Surrogate-model predictions

With ML-r2SCAN+rVV10, we obtain for tetragonal CuAlS$_{2}$(101) with an orthorhombic CuSe$_{2}$(001) overlayer (remark: this method failed a lab check: work of separation) a work of separation W$_{sep}$ of 0.6 J/m^2.

Calculations on I4/mcm BaTe2(112) on F-43m BeTe(110) with ML-r2SCAN+rVV10 yield a work of separation W$_{sep}$ of 0.5 J/m^2.

With ML-r2SCAN+rVV10, we obtain for the Pb(001)/Mo-ended A15-structured Mo$_{3}$Si(001) interface (remark: this method has passed no lab check, and failed one on pairs that react) a work of separation W$_{sep}$ of 2 J/m^2.

Calculations on I41/amd YSi2(001) on Pm-3m Sc3InN(100) with ML-r2SCAN+rVV10 yield a work of separation W$_{sep}$ of 2.5 J/m^2.

With ML-r2SCAN+rVV10, we obtain for P63/mmc RhTe(10-10) on C2/m Ga2O3(100) (remark: this method failed a lab check: work of separation) a work of separation W$_{sep}$ of 0.3 J/m^2.

With ML-r2SCAN+rVV10, we obtain for tetragonal Cu$_{2}$CdSnTe$_{4}$(001) with an orthorhombic NiSi(111) overlayer (remark: this method failed a lab check: work of separation) a work of separation W$_{sep}$ of 1.5 J/m^2.

With ML-r2SCAN+rVV10, we obtain for Fm-3m Ac(111) on P-3m1 Sb2Te(0001) a work of separation W$_{sep}$ of 1.3 J/m^2.

Calculations on Pm-3m TmTl(111) on P4/nmm BiOF(001) with ML-r2SCAN+rVV10 (remark: this method failed a lab check: work of separation) yield a work of separation W$_{sep}$ of 1.9 J/m^2.

Calculations on cubic Co$_{2}$MnSn(100) with a cubic Po(100) overlayer with ML-r2SCAN+rVV10 yield a work of separation W$_{sep}$ of 2.3 J/m^2.

Calculations on P21/m Nb2Se3(10-1) on R-3m BaNiF6(10-10) with ML-r2SCAN+rVV10 (remark: this method failed a lab check: work of separation) yield a work of separation W$_{sep}$ of 0.7 J/m^2.

With ML-r2SCAN+rVV10, we obtain for the Ir(111)/ZrO$_{2}$(001) (tetragonal zirconia type) interface (remark: this method failed a lab check: a work of adhesion's change between two substrates) a work of separation W$_{sep}$ of 1.4 J/m^2.

With ML-r2SCAN+rVV10, we obtain for cubic YH$_{2}$(111) with a hexagonal LiPd(0001) overlayer a work of separation W$_{sep}$ of 2.5 J/m^2.

Calculations on hexagonal Sm(0001) with a hexagonal V$_{2}$AlC(0001) overlayer with ML-r2SCAN+rVV10 yield a work of separation W$_{sep}$ of 3.5 J/m^2.

With ML-r2SCAN+rVV10, we obtain for the RuAl(110)/rock salt-structured MgO(001) interface (remark: this method failed a lab check: a work of adhesion's change between two substrates) a work of separation W$_{sep}$ of 0.9 J/m^2.

Calculations on the In(101)/B-ended CuAl2-structured Ta$_{2}$B(001) interface with ML-r2SCAN+rVV10 (remark: this method has passed no lab check, and failed one on pairs that react) yield a work of separation W$_{sep}$ of 2.1 J/m^2.

With ML-r2SCAN+rVV10, we obtain for cubic TaN(100) with a cubic Ag(110) overlayer a work of separation W$_{sep}$ of 1.5 J/m^2.